A fitted model's guesses (not simulated directly):

| formula | method | remark | electron barrier [eV] |
|---|---|---|---|
| monolayer MoTe2 on Ni(111) | ML-r²SCAN+rVV10 with HSE06 band edges | this method failed a lab check | 0.71 |
| single-layer GeSe/In(001) interface | ML-r²SCAN+rVV10 with HSE06 band edges | this method failed a lab check | 0.75 |
| single-layer SnO/Mo(111) interface | ML-r²SCAN+rVV10 with HSE06 band edges | this method failed a lab check | 1.82 |
| single-layer h-BN/Ru(10-11) interface | ML-r²SCAN+rVV10 with HSE06 band edges | this method failed a lab check | 2.41 |
| single-layer WSSe (Se side down)/CoSi2(111) interface | ML-r²SCAN+rVV10 with HSE06 band edges | this method failed a lab check | 1.68 |
| single-layer ZrNCl/Ir(110) interface | ML-r²SCAN+rVV10 with HSE06 band edges | this method failed a lab check | 0.12 |
| single-layer MoTe2/Hf(10-10) interface | ML-r²SCAN+rVV10 with HSE06 band edges | this method failed a lab check | 0.73 |
| single-layer MoTe2/VN(100) interface | ML-r²SCAN+rVV10 with HSE06 band edges | this method failed a lab check | 0.30 |
| single-layer ZrS2/ZrSiS interface | ML-r²SCAN+rVV10 with HSE06 band edges | this method failed a lab check | 0.28 |
| single-layer ZrS2/Ag(110) interface | ML-r²SCAN+rVV10 with HSE06 band edges | this method failed a lab check | 0.29 |
| single-layer PtS2/Pt3Sn(111) interface | ML-r²SCAN+rVV10 with HSE06 band edges | this method failed a lab check | 1.05 |
| single-layer Sb2Te3/Pd(110) interface | ML-r²SCAN+rVV10 with HSE06 band edges | this method failed a lab check | 0.07 |
| single-layer SnS2/In(001) interface | ML-r²SCAN+rVV10 with HSE06 band edges | this method failed a lab check | 0.20 |
| single-layer Bi2Te3/TiS2 interface | ML-r²SCAN+rVV10 with HSE06 band edges | this method failed a lab check | 0.45 |
| monolayer ZrS2 on Zr(10-10) | ML-r²SCAN+rVV10 with HSE06 band edges | this method failed a lab check | 0.61 |
| single-layer PtTe2/IrO2(110) interface | ML-r²SCAN+rVV10 with HSE06 band edges | this method failed a lab check | 0.81 |
| single-layer BiOCl/Fe(110) interface | ML-r²SCAN+rVV10 with HSE06 band edges | this method failed a lab check | -0.40 |
| single-layer MoSi2N4/Pt(100) interface | ML-r²SCAN+rVV10 with HSE06 band edges | this method failed a lab check | 1.31 |
| single-layer TiS3/Y(0001) interface | ML-r²SCAN+rVV10 with HSE06 band edges | this method failed a lab check | -0.04 |
| single-layer BiOCl/NiTe2 interface | ML-r²SCAN+rVV10 with HSE06 band edges | this method failed a lab check | -0.01 |
| single-layer MoSSe (S side down)/graphite interface | ML-r²SCAN+rVV10 with HSE06 band edges | this method failed a lab check | 0.21 |
| single-layer PdSe2/Al(111) interface | ML-r²SCAN+rVV10 with HSE06 band edges | this method failed a lab check | 0.93 |
| single-layer WSe2/Ni(110) interface | ML-r²SCAN+rVV10 with HSE06 band edges | this method failed a lab check | 0.79 |
| single-layer BiOCl/Ir(100) interface | ML-r²SCAN+rVV10 with HSE06 band edges | this method failed a lab check | -0.01 |